Output of a DFT surrogate for materials that may not exist (not calculations).

Within ML-DFT (r2SCAN), B₆Ba₇O₁₈Zr in R3̄ (T = 300 K) is found to have a phonon frequency at which cumulative κ_lat reaches 50% of the total of 36.4 cm-1.

Within ML-r2SCAN+U, F₈Ni₂Pd in C2/m (T = 300 K) is found to have a phonon frequency at which cumulative κ_lat reaches 50% of the total of 58.2 cm-1.

Within ML-r2SCAN+U, F₆LiMnTi in P321 (T = 300 K) is found to have a phonon frequency at which cumulative κ_lat reaches 50% of the total of 58.5 cm-1.

Within ML-DFT (r2SCAN), AcB₆O₁₈ScSr₆ in R3̄ (T = 300 K) is found to have a phonon frequency at which cumulative κ_lat reaches 50% of the total of 46.4 cm-1.